Properties predicted by machine learning (not first-principles results):

[ML-r²SCAN+rVV10] Ta2GeP4 (space group P-42m): predicted band gap = 0.00 eV
[ML-r2SCAN] amorphous alumina covered by Os3Hf, with 2 O/nm² at the interface (remark: a learned potential made the glass; this method failed a lab check): effective work function = 4.33 eV